Estimates, from a fitted model

# ML-estimated forbidden gap [eV]
Ge0.2Te0.3Pb0.8Se0.7: 0.32
CuGa0.85In0.15Te2: 1.2
Zn1.1Sn0.96Cu1.95Se3.84S0.16: 1.0
Na0.92Li0.08F: 10.9
Ir2Cd2O7: 0.07
TiRbTe2: 0.68
Ge0.99Sb0.01 (Cmce, No. 64): 0.69
Cu1.71Ni0.29O: 2.4
SRb2F6 (P-1, No. 2): 4.7
Nb3Mn2RbO12: 2.1
CuCO0.04S0.96NCl0.01: 3.8
InBr2.97Cl0.03 (R-3, No. 148): 3.4
InAgSiTe4: 1.3
Ga4GeS6.93Se0.07: 3.1
Cu1.7945Ag0.0555Zn1.1SnS4.1: 1.5
YCoCe2O6: 2.0